Estimates, from a fitted model

Columns: ML-estimated isotropic shear modulus [GPa]; ML-estimated thermal conductivity [W/m·K]; ML-estimated formation enthalpy [eV atom⁻¹]
TiAu2Mn: 49.3 17 -0.37
EuCo₀.₈Ni₁.₂As₂: 37.4 11 -0.74
Ba₀.₄₂Ni₄Sb₉.₀₄Sn₂.₉₆: 42.5 14 -0.26
CoLi: 26.4 44 0.05
Co2Te: 30.3 9 -0.07
Rb₂As₃: 8.9 0.9 -0.47
La3Ge6As11: 30.0 2.0 -0.53
Mn₀.₂₅Cu₀.₇₅O₂: 26.1 6.3 -0.74
Ir₃Sr₄O₁₀: 51 2.9 -2.03
Tm₀.₉₉Ce₀.₀₁: 29.5 11 -0.08
TaSi₀.₀₅₈₈C₀.₉₂₁₂: 201 29 -0.71
Zr6Si5: 95 19 -1.02
Ni₀.₅Ir₀.₅: 131 79 0.02
MgCo₂As₂: 53 16 -0.39
EuCo1.72Ni0.28N2: 65 6.7 -0.63
CoGa₃Hf₆: 66 11 -0.51
TlPrTi₂O₆: 62 1.6 -3.09
PdIr₅La₂: 54 7.7 -0.60
O₄C: 6.2 3.1 -0.27
NaPS₂O₉: 18.0 1.8 -1.87
RbBaF₃: 17.4 1.9 -3.64
SiZnF₆: 33.9 4.0 -3.20
Fe₂.₉₂₅Ca₀.₀₈₁Mg₀.₀₆₉Al₁.₈₉S₀.₀₁Ti₃O₁₂: 77 2.9 -2.80
GaP₂: 49.5 7.5 -0.36